- non-crystalline Zn₀.₇₂Mg₀.₂₈O₀.₅₉N₀.₂₈: ML-r2SCAN+rVV10 (remark: a learned potential made the glass) formation energy -1.37 eV atom⁻¹
- amorphous Co91Y9: ML-r²SCAN (remark: a learned potential made the glass) formation energy 0.05 eV atom⁻¹
- amorphous Zr67Al33 oxynitride with 31% N: ML-r2SCAN+rVV10 (remark: a learned potential made the glass) formation energy -2.86 eV atom⁻¹
- non-crystalline (SnO₂)₀.₅₀₃(Li₂O)₀.₂₂₇(WO₃)₀.₂₇: ML-r2SCAN+rVV10 (remark: a learned potential made the glass) formation energy -2.06 eV atom⁻¹
- non-crystalline Zr₄₅Te₅₅ (at.%): ML-r²SCAN (remark: a learned potential made the glass) formation energy -0.66 eV atom⁻¹
- non-crystalline Si₀.₉₁B₀.₀₉O₀.₈₄N₀.₇₄: ML-r2SCAN+rVV10 (remark: a learned potential made the glass) formation energy -1.92 eV atom⁻¹
- non-crystalline Ge₂₀Te₂₉Se₃₅S₁₆ (at.%): ML-r2SCAN+rVV10 (remark: a learned potential made the glass) formation energy -0.09 eV atom⁻¹
- non-crystalline (In₂O₃)₀.₆₈₄(ZnO)₀.₂₀₅(SnO₂)₀.₀₈₅(Al₂O₃)₀.₀₂₆: ML-r2SCAN+rVV10 (remark: a learned potential made the glass) formation energy -1.80 eV atom⁻¹
- a-Co₄₇Ta₂₂Fe₂₁Ni₁₀ (at.%): ML-r²SCAN (remark: a learned potential made the glass) formation energy 0.05 eV atom⁻¹
- non-crystalline Si₂₄P₄₄N₁₉H₁₃ (at.%, 2.709 g/cc): ML-r2SCAN+rVV10 (remark: a learned potential made the glass) formation energy -0.20 eV atom⁻¹
- amorphous Si65La28Mo7 oxide: ML-r2SCAN+rVV10 (remark: a learned potential made the glass) formation energy -3.16 eV atom⁻¹
- amorphous Hf79Mg21 oxide: ML-r2SCAN+rVV10 (remark: a learned potential made the glass) formation energy -3.61 eV atom⁻¹
- non-crystalline Sb₅₉Te₅Se₃₆ (at.%): ML-r2SCAN+rVV10 (remark: a learned potential made the glass) formation energy -0.05 eV atom⁻¹
- non-crystalline Se₇₀Te₂₀Ge₁₀: ML-r2SCAN+rVV10 (remark: a learned potential made the glass) formation energy 0.01 eV atom⁻¹
- InTiON glass (19.7 at.% In, 18.9 at.% Ti, 49.1 at.% O and 12.3 at.% N): ML-r2SCAN+rVV10 (remark: a learned potential made the glass) formation energy -2.31 eV atom⁻¹
- non-crystalline Ge₁₂As₆₀Te₆Se₂₂ (at.%): ML-r2SCAN+rVV10 (remark: a learned potential made the glass) formation energy 0.04 eV atom⁻¹